## SrZn2As2 (space group Pnma)
ML-DFT (r2SCAN) results
remark: without LO-TO splitting
highest-frequency Γ mode without LO–TO splitting: 229 cm⁻¹

## Ag2In2GeS6 (space group Cc)
ML-r2SCAN+rVV10 results
remark: without LO-TO splitting
highest-frequency Γ mode without LO–TO splitting: 408 cm⁻¹

## Li8SnO6 (space group R-3)
ML-DFT (r2SCAN) results
remark: without LO-TO splitting
highest-frequency Γ mode without LO–TO splitting: 668 cm⁻¹

## calcium magnesium phosphide CaMg₂P₂ (space group P-3m1, no. 164)
ML-DFT (r2SCAN) results
remark: without LO-TO splitting
highest-frequency Γ mode without LO–TO splitting: 331 cm⁻¹

## Si₁₆C₁₅O (space group Pm, no. 6)
ML-DFT (r2SCAN) results
remark: without LO-TO splitting
highest-frequency Γ mode without LO–TO splitting: 970 cm⁻¹

## DyNbSe4S (space group P21/m)
ML-r2SCAN+rVV10 results
remark: without LO-TO splitting
highest-frequency Γ mode without LO–TO splitting: 367 cm⁻¹

## beryllium manganese selenide Be₃MnSe₄ (space group I-42m, no. 121)
ML-DFT (r2SCAN) results
remark: without LO-TO splitting
highest-frequency Γ mode without LO–TO splitting: 518 cm⁻¹

## Ag₂Br₄OF₄ (space group P-1, no. 2)
ML-DFT (r2SCAN) results
remark: without LO-TO splitting
highest-frequency Γ mode without LO–TO splitting: 947 cm⁻¹

## magnesium cobalt sulfide MgCoS₂ (space group R3m, no. 160)
ML-r2SCAN+rVV10 results
remark: without LO-TO splitting
highest-frequency Γ mode without LO–TO splitting: 366 cm⁻¹

## RbNa₂PO₄ (space group Pna2₁, no. 33)
ML-DFT (r2SCAN) results
remark: without LO-TO splitting
highest-frequency Γ mode without LO–TO splitting: 1076 cm⁻¹

## Rb2O (space group Fm-3m)
ML-DFT (r2SCAN) results
remark: without LO-TO splitting
highest-frequency Γ mode without LO–TO splitting: 191 cm⁻¹

## Ba7Te10 (space group P41)
ML-DFT (r2SCAN) results
remark: without LO-TO splitting
highest-frequency Γ mode without LO–TO splitting: 151 cm⁻¹

## Sr₄LiSb₂As (space group C2, no. 5)
ML-r2SCAN+rVV10 results
remark: without LO-TO splitting
highest-frequency Γ mode without LO–TO splitting: 287 cm⁻¹

## Sr-Rh-Ti-Zn compound SrRhTiZn₆ (space group P-31c, no. 163)
ML-DFT (r2SCAN) results
remark: without LO-TO splitting
highest-frequency Γ mode without LO–TO splitting: 255 cm⁻¹

## Ni₃Fe₄(AsO₄)₆ (space group P-1, no. 2)
ML-r2SCAN+U results
remark: without LO-TO splitting
highest-frequency Γ mode without LO–TO splitting: 929 cm⁻¹

## Na₄CaHf₂ZnF₁₆ (space group P1, no. 1)
ML-DFT (r2SCAN) results
remark: without LO-TO splitting
highest-frequency Γ mode without LO–TO splitting: 580 cm⁻¹

## NaNd₂(TeO₄)₂F₃ (space group C2/c, no. 15)
ML-DFT (r2SCAN) results
remark: without LO-TO splitting
highest-frequency Γ mode without LO–TO splitting: 813 cm⁻¹

## W(PO₄)F (space group C2/c, no. 15)
ML-r2SCAN+U+rVV10 results
remark: without LO-TO splitting
highest-frequency Γ mode without LO–TO splitting: 1158 cm⁻¹

## Na₂CaMg₃Al₂Te₈ (space group P1, no. 1)
ML-DFT (r2SCAN) results
remark: without LO-TO splitting
highest-frequency Γ mode without LO–TO splitting: 331 cm⁻¹

## CaCoAs2O7 (space group P21/m)
ML-DFT (r2SCAN) results
remark: without LO-TO splitting
highest-frequency Γ mode without LO–TO splitting: 930 cm⁻¹

## Ba₂Zn(BO₃)₂ (space group R-3m, no. 166)
ML-hybrid DFT (HSE06) results
remark: without LO-TO splitting
highest-frequency Γ mode without LO–TO splitting: 1237 cm⁻¹

## Sn3LuSe4 (space group P-4)
ML-DFT (r2SCAN) results
remark: without LO-TO splitting
highest-frequency Γ mode without LO–TO splitting: 180 cm⁻¹

## AsGaO₃ (space group P6₃cm, no. 185)
ML-r2SCANh results
remark: without LO-TO splitting
highest-frequency Γ mode without LO–TO splitting: 857 cm⁻¹

## Ba₆P₃C (space group Cmc2₁, no. 36)
ML-r2SCAN+rVV10 results
remark: without LO-TO splitting
highest-frequency Γ mode without LO–TO splitting: 655 cm⁻¹